Surrogate-model predictions

monoclinic ZrO2, Se on the O site paired with a W atom occupying a Zr site by ML-estimated HSE06 -> binding energy associated with Se_O(-1) + W_Zr(-1) + e⁻ → Se_O–W_Zr(-3) 0.9 eV
wurtzite AlN (space group P63mc), nearest-neighbour pair of the Mn-on-Al substitution and substitutional C on the N site by ML-predicted HSE06 -> binding energy (positive if they attract) (between neutral defects) 1.32 eV
wurtzite GaN (space group P63mc), Sn_Ga-Be_i pair by ML-HSE06 -> binding energy associated with Sn_Ga(+1) + Be_i(+2) → Sn_Ga–Be_i(+3) -1.06 eV
alpha-quartz SiO2, nearest-neighbor pair of an extra, interstitial oxygen atom and fluorine replacing an oxygen atom by ML-HSE06 -> binding energy, neutral complex from neutral partners 4.67 eV
c-Si, substitutional Pt atom neighboring vanadium in an interstitial position by ML-HSE06 -> binding energy (positive if they attract) (Pt_Si(0) + vanadium_i(+1) → Pt_Si–vanadium_i(+1)) 1.24 eV
zinc-blende GaAs, nearest-neighbour configuration of one Te atom in place of a host As atom and one Ge atom in place of a host Ga atom by ML-predicted HSE06 -> energy released by the reaction Ge_Ga(+1) + Te_As(+1) + 2 e⁻ → Ge_Ga–Te_As(0) -0.1 eV
α-Al2O3, Ag_Al-O_Al complex by ML-estimated HSE06 -> binding energy for Ag_Al(-2) + O_Al(-2) → Ag_Al–O_Al(-4) -0.4 eV
diamond, single Zn atom replacing C paired with interstitial Cr at nearest-neighbour distance by surrogate HSE06 -> energy gain upon Zn_C(0) + Cr_i(+2) → Zn_C–Cr_i(+2) 3.48 eV
CuAu-type InGaAs2, nearest-neighbor pair of substitutional P on the As sublattice and In at an As site, an ordered alloy by ML-predicted HSE06 -> binding energy of the 0 complex 0.23 eV
3C-SiC, first-neighbour pair formed by substitutional S on the Si site and Bi occupying one Si site by estimated HSE06 -> binding energy (positive if they attract) (between neutral defects) 0.54 eV
polar orthorhombic HfO2, V_O-Ni_i complex by surrogate HSE06 -> binding energy (positive if they attract) (between neutral defects) 1.05 eV
beta-Si3N4, nearest-neighbour configuration of one O atom in an interstitial position and an empty N lattice site by ML-predicted HSE06 -> Fermi-level-dependent binding energy at the valence band's top 1.93 eV
bixbyite In2O3, interstitial Cl with an interstitial O atom as its nearest neighbour by ML-predicted HSE06 -> binding energy (positive if they attract) (Fermi level at the conduction band's bottom) 1.35 eV
cuprite Cu2O, nearest-neighbor pair of a Lu atom occupying a Cu site and I substituting for O by ML-predicted HSE06 -> binding energy (positive if they attract) (I_O(+1) + Lu_Cu(+2) → I_O–Lu_Cu(+3)) -0.67 eV
wurtzite ZnO, lanthanum replacing a zinc atom next to phosphorus at an oxygen site by estimated HSE06 -> binding energy of the neutral pair 1.58 eV
fluorite CaF2, phosphorus substituting for calcium next to phosphorus on the calcium site by ML-estimated HSE06 -> association energy for P_Ca(-3) + P_Ca(-3) → P_Ca–P_Ca(-6) 0.5 eV
molybdenite (MoS2) (space group P63/mmc), complex of an extra Cr atom between lattice sites and a vacancy on the Mo sublattice at nearest-neighbour separation by ML-predicted HSE06 -> binding energy with pair and constituents neutral 4.1 eV
zircon, ZrSiO4, nearest-neighbor pair of a vacant zirconium site and substitutional copper on the silicon sublattice by ML-HSE06 -> binding energy of the neutral pair 1.76 eV
Si2N2O (space group Cmc21), nearest-neighbour configuration of Ga on the N sublattice and the V_Si defect by ML-predicted HSE06 -> binding energy at E_F = the valence band's top 7.05 eV
zinc-blende AlAs, B substituting for Al in the first coordination shell of C on the As sublattice by estimated HSE06 -> binding energy of the neutral pair -0.37 eV
SiGe, ordered as zinc blende (the real alloy is random), missing germanium atom paired with an extra, interstitial silicon atom by surrogate HSE06 -> pair binding energy at total charge +1 3.87 eV
cubic Y2O3 (space group Ia-3), O_Y substitutional defect immediately neighbouring B substituting for Y by surrogate HSE06 -> complex binding energy for total charge 0 1.2 eV
zinc-blende InP (space group F-43m), complex of a Ga_P substitution and Si at an In site by ML-HSE06 -> defect-pair binding energy for Ga_P(+1) + Si_In(+1) → Ga_P–Si_In(+2) 0.2 eV
h-BN (space group P63/mmc), one Mn atom in an interstitial position adjacent to substitutional C on the N site by ML-estimated HSE06 -> fixed-charge binding energy for C_N(-1) + Mn_i(+1) → C_N–Mn_i(0) 2.29 eV
rhombohedral LaAlO3, first-neighbour pair formed by Na occupying one La site and P substituting for La by estimated HSE06 -> energy gain upon Na_La(-2) + P_La(0) → Na_La–P_La(-2) 0.27 eV
HfZrO4 (space group Pc), K_i defect immediately neighbouring substitutional Sr on the Hf site, an ordered alloy by ML-estimated HSE06 -> neutral binding energy 4.41 eV
3C-GaP, lithium in an interstitial position adjacent to vanadium in an interstitial position by ML-DFT-HSE06 -> binding energy (positive if they attract) (Li_i(+1) + vanadium_i(0) + e⁻ → Li_i–vanadium_i(0)) 0.5 eV
rutile TiO2 (space group P42/mnm), nearest-neighbor pair of a Cu interstitial and La substituting for Ti by ML-predicted HSE06 -> binding energy of the neutral pair 2.87 eV
2H-WSe2 (space group P63/mmc), F atom at an interstitial site paired with a Ni_i interstitial by ML-HSE06 -> energy lowering upon pairing, F_i(-1) + Ni_i(+1) → F_i–Ni_i(0) 0.44 eV
InGaZnO4 (space group P2/m), Cd_In-Sr_Ga pair, an ordered alloy by surrogate HSE06 -> binding energy with the Fermi level at the valence band's top 0.25 eV
α-SnO, nearest-neighbour configuration of the Sc_Sn substitutional defect and one H atom in an interstitial position by ML-predicted HSE06 -> binding energy in the neutral charge state 1.2 eV
hexagonal La2O3, single O interstitial next to Se at a site normally held by O by ML-HSE06 -> binding energy (positive if they attract) (Se_O(+4) + O_i(0) → Se_O–O_i(+4)) 2.04 eV